Machine-learning estimates, not calculations

| Crystal | Functional | Work of separation [J/m²] |
|---|---|---|
| R-3m Bi$_{3}$Se$_{4}$(0001) on P6$_{3}$/mmc Ti$_{2}$InN(0001) | surrogate r²SCAN+rVV10 | 3.62 |